{"compound": "α-W(110) on CuInS2(110)", "method": "ML-r2SCAN+rVV10", "remark": "this method failed a lab check", "W_sep [J m-2]": 2.55}
{"compound": "Pt3Ga on amorphous HfSiO4 with 2 O/nm² between them", "method": "ML-r²SCAN", "remark": "a learned potential made the glass; this method failed a lab check", "effective work function (EWF) [eV]": 5.60}
{"compound": "orthorhombic BaMnO3", "space_group": "C2221, no. 20", "system": "(041)-oriented surface, from the bulk band edges", "method": "ML-r2SCAN+U", "ionization energy [eV]": 5.16}
{"compound": "Cs2O(0001) on Bi2GeO5(100), fit 2", "method": "ML-r2SCAN+rVV10", "remark": "this method failed a lab check", "W_sep [J m-2]": 0.47}
{"compound": "Sr3Ti2O7(001) on top of BaSi2O5(100)", "method": "ML-r2SCAN+rVV10 with HSE06 band edges", "valence band offset ΔE_v (positive if lower in the substrate) [eV]": 1.98}
{"compound": "CuZn2GaTe4", "space_group": "I-4", "system": "Cu migration by the interstitial mechanism, charge: 1, path: the easiest", "method": "ML-r2SCAN on a learned potential's paths", "migration energy barrier [eV]": 0.22}
{"compound": "ScSi on F-terminated diamond(001)", "method": "ML-r2SCAN with HSE06 band edges", "remark": "this method failed a lab check", "n-type SBH [eV]": 0.44}
{"compound": "monoclinic CaY3Pd12", "space_group": "C2, no. 5", "method": "ML-r²SCAN", "bulk modulus [GPa]": 129}
{"compound": "orthorhombic CsRbAl15TeAs9Se13", "space_group": "Cmcm, no. 63", "method": "ML-r2SCAN+rVV10", "conduction-band effective mass [mₑ]": 0.51}
{"compound": "orthorhombic Ag3GaI4", "space_group": "Cmcm, no. 63", "method": "ML-HSE06", "estimated VBM–CBM gap [eV]": 2.23}
{"compound": "triclinic Ti7Mo(CO3)16", "space_group": "P-1, no. 2", "system": "(010)-oriented surface", "method": "ML-r²SCAN", "γ_surf [J m-2]": 0.58}
{"compound": "tetragonal LuSc6Ga2FeO5", "space_group": "P4mm, no. 99", "method": "ML-r²SCAN", "estimated VBM–CBM gap [eV]": 0.00}
{"compound": "RhTe2 deposited on ZnO(0001)", "method": "ML-r2SCAN with HSE06 band edges", "remark": "this method failed a lab check", "n-type SBH [eV]": -0.48}
{"compound": "tetragonal K2Na4Be2O5", "space_group": "P42/mnm, no. 136", "system": "Br_O center, in the growth that favours it most", "method": "ML-r2SCAN with HSE06 band edges", "remark": "further charges may be stable", "formation energy with the Fermi level at midgap [eV]": 1.71}
{"compound": "amorphous arsenic-antimony-tellurium (37 at.% As, 23 at.% Sb and 40 at.% Te)", "method": "ML-r2SCAN+rVV10", "remark": "a learned potential made the glass", "Young's modulus (Y) [GPa]": 22.7}
{"compound": "CaS(100) on top of CdTe(110)", "method": "ML-r2SCAN+rVV10 with HSE06 band edges", "valence band offset ΔE_v (positive if lower in the substrate) [eV]": -0.82}